* Pb(111) on B-ended NbB2(0001) (aluminium diboride structure): ML-r2SCAN+rVV10 (remark: this method failed a lab check) interfacial work of separation 1.6 J/m²
* iron(110) bonded to indium oxide (11−20) (corundum type): ML-r2SCAN+rVV10 (remark: this method failed a lab check) interfacial work of separation 2.6 J/m²
* rhodium(001) bonded to silicon carbide (110) (zinc blende type): ML-r2SCAN+rVV10 (remark: this method failed a lab check) interfacial work of separation 4.3 J/m²
* Sr(001) on Pt2Si(101) (ThH2 structure): ML-r2SCAN+rVV10 (remark: this method failed a lab check) interfacial work of separation 2.4 J/m²